Estimates from a network trained on simulations for materials that may not exist (not calculations).

Crystal & Space group & System & Theory & Remark & Result \\
\hline
Ca$_3$HfO$_3$ & #63 & - & ML-DFT-r2SCAN & - & plasma frequency 2.00 eV \\
Cd$_2$MgSTe$_2$ (01$\bar{1}$1) surface & #147 & from the bulk band edges & ML-DFT-HSE06 & - & ionization energy 5.99 eV \\
film of tetragonal CuBSe$_2$ (101) on rhombohedral MoS$_2$ (0001) & - & - & ML-r²SCAN+rVV10 with HSE06 band edges & - & valence offset (film less substrate) 0.56 eV \\
In0.75Ga0.25As0.5625P0.4375/In0.25Al0.75As on GaSb(001) & - & - & ML-HSE06+SOC & this method failed a lab check & hole barrier from the first layer into the second 0.12 eV \\
As$_2$Ba$_4$Te (001) surface & #81 & from the bulk band edges & ML-DFT-HSE06 & - & ionization energy 3.39 eV \\
Pd2Pt6Al & P42/mnm & - & ML-DFT-HSE06 & - & estimated band gap 0.00 eV \\
TiIr$_3$ contact on AlP (001) & - & - & ML-DFT-r2SCAN & - & interface energy 0.71 J/m² \\
Mg$_2$Er contact on O-terminated diamond (111) & - & - & ML-r²SCAN with HSE06 band edges & this method failed a lab check; 4f levels left out & electron barrier 4.18 eV \\
film of monoclinic La$_2$SiO$_5$ (10$\bar{1}$) on rhombohedral GeTe (11$\bar{2}$0) & - & - & ML-r²SCAN+rVV10 with HSE06 band edges & - & valence offset (film less substrate) -3.25 eV \\
a-Al$_{0.9}$Hf$_{0.1}$O$_{1.55}$/single-layer MoTe$_2$ interface & - & - & ML-r²SCAN with hybrid band edges & a learned potential made the glass; this method failed a lab check & electron barrier 1.61 eV \\
H$_4$NaO$_3$SeSn$_6$ & #14 & $\mathrm{V_{Se}}$ defect & ML-r²SCAN+rVV10 with HSE06 band edges & further charges may be stable & transition level above valence band (+1/0) 0.47 eV \\
crystalline BaZrN$_2$/a-Al$_2$O$_3$ gate stack & - & - & ML-DFT-r2SCAN & a learned potential made the glass; this method failed a lab check & effective work function 3.57 eV \\
C$_{10}$H$_{18}$N$_2$S$_8$Zn & #14 & $\mathrm{V_{H}}$ defect & ML-r²SCAN+rVV10 with HSE06 band edges & further charges may be stable & transition level above valence band (+1/0) 0.76 eV \\
As$_2$BaIn$_2$ (10$\bar{1}$0) surface & #194 & - & ML-r²SCAN+rVV10 & - & surface energy 0.72 J/m2 \\
LaNb2Ge4 & Immm & - & ML-DFT-r2SCAN & - & energy of formation -0.52 eV/atom \\
amorphous Ge29As15Se5Te51 & - & - & ML-r²SCAN+rVV10 & a learned potential made the glass & formation energy 0.05 eV/atom \\